Estimated by a model fitted to DFT

compound; space group; system; functional; remark; result
ferroelectric orthorhombic HfO2; -; Ni_Hf–Si_Hf center; ML-estimated HSE06 hybrid DFT; -; E_b ((Ni_Hf–Si_Hf)′′′ formed from Ni_Hf′′ + Si_Hf′, energy cost of separating the pair) 0.44 eV
4H-SiC; -; Ga_C–V_Si center; surrogate HSE06 hybrid DFT; -; E_b ((Ga_C–V_Si)′ formed from Ga_C′ + V_Si×, energy cost of separating the pair) 3.4 eV
m-ZrO2; -; Sc_Zr–N_i center; ML-HSE06 hybrid DFT; shallow levels aren't counted; ε(+2/+1) − E_v 1.39 eV
α-quartz SiO2; P3_221; As_Si–Li_i center; estimated HSE06 hybrid DFT; shallow levels aren't counted; ε(0/−2) − E_v 7.29 eV